Machine-learning estimates for known or invented materials (not first-principles results)

ML-DFT (r2SCAN) predicts that β-Ga2O3 (001) with a PdAs2 overlayer has an interface energy of 1.75 J/m².
ML-r2SCAN+U and HSE06 gives SrCaNi(PO4)2 in P-1 a static dielectric constant of 8.4.
ML-r2SCAN+rVV10 gives the (10-1) surface of GaHfF7 in P-1 an ionization potential of 10.20 eV.
ML-DFT (r2SCAN) predicts that the (21-2) face of Nb3Bi7O18 in No. 1 has an ionization potential of 5.78 eV.
ML-DFT (r2SCAN) predicts that Hg4Hf6Ti3B16 in No. 156 has a formation energy of -0.87 eV per atom.
ML-DFT (r2SCAN) predicts that the (110) face of Zr6La3N11 in No. 100 (from the bulk band edges) has an ionization potential of 3.27 eV.
ML-r2SCAN with hybrid band edges predicts that a-Al0.6Hf0.4O1.7 deposited on Ge (remark: a learned potential made the glass; this method failed a lab check) has an electron barrier of 2.90 eV.
an ML model of the study of adsorption in HSE06+D4 (starting from r2SCAN's structures) predicts that the (01-12) face of Au3KSeS in No. 156 has an adsorption energy of OH by HSE06+D4 of 0.76 eV.
ML-DFT (r2SCAN) gives Cr3In2MgO8 in No. 12 a formation energy of -2.26 eV per atom.
ML-DFT (r2SCAN) gives Nb4MnLi3O12 in No. 1 a plasma energy in r2SCAN of 1.34 eV.
an ML model of a learned potential gives amorphous 54TiO2-46SiO2 (mol%) a density of 3.05 g/cm³.
ML-r2SCAN on a learned potential's paths gives O vacancy migration in Zr4Sr3CaO12 in No. 107 (ion charge: -2, path: the easiest) a migration barrier of 0.59 eV.
ML-DFT (r2SCAN) gives In5NiPt6 in No. 71 an estimated band gap of 0.00 eV.
ML-r2SCAN+rVV10 gives a-Hf0.66La0.22Si0.12O1.398N0.328 (remark: a learned potential made the glass) a formation energy of -3.25 eV/atom.
ML-DFT (r2SCAN) predicts that an amorphous SiO2–HfO2 dielectric stack incorporating a layer of Te–Sc–O with cation fractions of 75% Te and 25% Sc (remark: a learned potential made the glass; this method failed a lab check; the HfO2 is largely crystalline) has a threshold shift of -0.703 V.
ML-hybrid DFT (HSE06) predicts that a N-on-Te substitution (NTe) in chalcopyrite silver gallium telluride (remark: further charges may be stable) has a transition level above valence band (0/-1) of 0.03 eV.
ML-r2SCAN+rVV10 predicts that BaZrSe3 (barium zirconium selenide) in No. 36 (remark: without LO-TO splitting) has a highest zone-center phonon frequency of 264 cm⁻¹.
ML-DFT (r2SCAN) gives a-Hf0.63Si0.37ON0.667 (remark: a learned potential made the glass) a static dielectric constant of 16.1.
ML-DFT (r2SCAN) gives amorphous 71.5HfO2–8.9Al2O3–16.8SnO2–2.8Ga2O3 (mol%) (remark: a learned potential made the glass) a static dielectric constant of 16.4.
ML-r2SCAN+U gives B2MnHfO6 in No. 148 a hole mass of 5.8 m_e.
ML-r2SCAN+U and HSE06 predicts that MnZn3O4 in No. 31 has a static dielectric constant of 8.6.
ML-DFT (r2SCAN) predicts that Pd3ZnNa2O8 in No. 166 has a mean electron effective mass of 1.39 electron masses.
ML-r2SCAN+rVV10 gives a neutral vacancy on the Cu sublattice (VCu) in CuSe (copper(II) selenide) in No. 166 (Cu-rich) a formation energy of 0.69 eV.
ML-r2SCAN with HSE06's shift gives amorphous Mg87Sr13 oxide (remark: a learned potential made the glass; this method failed a lab check) an estimated Tauc gap of 4.17 eV.